Surrogate-model predictions

When P-6m2 NbN(10-11) on Pm-3m YB6(111) is calculated with ML-estimated r2SCAN+rVV10, the interface separation energy is 2.8 J/m².

We ran ML-estimated r2SCAN+rVV10 on orthorhombic FeB(210)/cubic FeNi₃(100) and found that its interface separation energy is 4.5 J/m².

We ran ML-estimated r2SCAN+rVV10 on cubic Ag(100)/cubic LaZn(111) and found that its interface separation energy is 2 J/m².

We ran ML-estimated r2SCAN+rVV10 on W(111) (Pm3̄n)/cubic LaH₂(111) and found that its interface separation energy is 3.2 J/m².

When rhombohedral Y₂C(0001)/cubic TbHg(110) is calculated with ML-estimated r2SCAN+rVV10, the interface separation energy is 2.1 J/m².

When tetragonal RuO₂(100)/tetragonal BaNb₄O₆(001) is calculated with ML-estimated r2SCAN+rVV10, the interface separation energy is 2.1 J/m².

When orthorhombic Ba₂In₂O₅(100)/tetragonal Sr₂TiO₄(001) is calculated with ML-estimated r2SCAN+rVV10, the interface separation energy is 1.5 J/m².

When hexagonal Os(101̄1)/trigonal GaPO₄(0001) is calculated with ML-estimated r2SCAN+rVV10 (remark: this method failed a lab check: work of separation), the interface separation energy is 2.1 J/m².

When Cmce Ga(111) on Cmc21 K2Se3(100) is calculated with ML-estimated r2SCAN+rVV10 (remark: this method failed a lab check: work of separation), the interface separation energy is 0.9 J/m².

When cubic CoSi₂(110)/orthorhombic TiSi(001) is calculated with ML-estimated r2SCAN+rVV10, the interface separation energy is 2.8 J/m².

When monoclinic LuNbO₄(010)/cubic LiI(111) is calculated with ML-estimated r2SCAN+rVV10, the interface separation energy is 0.5 J/m².

We ran ML-estimated r2SCAN+rVV10 on cubic ScNi₂(100)/cubic CoGa(110) and found that its interface separation energy is 3.5 J/m².